Crystal	Symmetry	Method	Debye temperature θ<sub>D</sub> [K]
tetragonal Hf₂W₂MoTc₂Zn	P4/mmm	ML-r2SCAN	359
Mg<sub>2</sub>SiTe<sub>3</sub>	Fdd2	ML-r2SCAN	191